Within ML-r2SCAN with HSE06 band edges, Br incorporated on the Se sublattice (Br_Se) in Cu₂Al₂SeS₃ (C2, monoclinic) (Δμ at the growth limit of lowest defect ΔH_f) (remark: further charges may be stable) is found to have a formation energy with the Fermi level at midgap of 1.21 eV.

N on Si's site in SiC (P63mc) was studied in an ML model of the study of a defect (r2SCAN, against HSE06's band edges) (remark: further charges may be stable), where its energy of formation of the defect with the Fermi energy at the gap centre, in the growth limit that favours it equals 7.13 eV.

Within ML-r2SCAN with HSE06 band edges, interstitial Mg in MgB7 (Cmmm) (in the growth that favours it most) (remark: further charges may be stable) is found to have a formation energy with the Fermi level at midgap of 2.11 eV.

Interstitial K in Sb8Se9S3 (P-1) was studied in an ML model of the study of a defect (r2SCAN+rVV10, against HSE06's band edges) (remark: further charges may be stable), where its energy of formation of the defect with the Fermi energy at the gap centre, in the growth limit that favours it equals 1.59 eV.

Antisite Sr on the I sublattice (Sr_I) in SrTcO₄I (C2/m, monoclinic) was studied in an ML model of the study of a defect (r2SCAN, against HSE06's band edges) (remark: further charges may be stable), where its energy of formation of the defect with the Fermi energy at the gap centre, in the growth limit that favours it equals 1.91 eV.

Within ML-r2SCAN with HSE06 band edges, F on O's site in B6WO12 (P2/m) (in the growth that favours it most) (remark: further charges may be stable) is found to have a formation energy with the Fermi level at midgap of -0.16 eV.

Within an ML model of the study of a defect (r2SCAN+rVV10, against HSE06's band edges), an interstitial Na atom (Naᵢ) in BN (R3m, rhombohedral) (remark: further charges may be stable) is found to have an energy of formation of the defect with the Fermi energy at the gap centre, in the growth limit that favours it of 4.00 eV.

An O self-interstitial (Oᵢ) in SbAsO₃ (P2₁/c, monoclinic) (Δμ at the growth limit of lowest defect ΔH_f) was studied in ML-r2SCAN+rVV10 with HSE06 band edges (remark: further charges may be stable), where its formation energy with the Fermi level at midgap equals 1.01 eV.

A Th vacancy (V_Th) in Th(HPO₃)₂ (P-3m1, trigonal) (Δμ at the growth limit of lowest defect ΔH_f) was studied in ML-r2SCAN+rVV10 with HSE06 band edges (remark: further charges may be stable), where its formation energy with the Fermi level at midgap equals 3.86 eV.

Within ML-r2SCAN+rVV10 with HSE06 band edges, a Se self-interstitial (Seᵢ) in Mg₃Zn₂₁CdHg₇Se₃₂ (Cmmm, orthorhombic) (Δμ at the growth limit of lowest defect ΔH_f) (remark: further charges may be stable) is found to have a formation energy with the Fermi level at midgap of 1.57 eV.

Within an ML model of the study of a defect (r2SCAN, against HSE06's band edges), K incorporated on the Be sublattice (K_Be) in Be₂CrO₅ (C2/m, monoclinic) (remark: further charges may be stable) is found to have an energy of formation of the defect with the Fermi energy at the gap centre, in the growth limit that favours it of 3.76 eV.

Within ML-r2SCAN with HSE06 band edges, Mn incorporated on the Ba sublattice (Mn_Ba) in BaCa₄Se₅ (R-3m, rhombohedral) (Δμ at the growth limit of lowest defect ΔH_f) (remark: further charges may be stable) is found to have a formation energy with the Fermi level at midgap of 0.30 eV.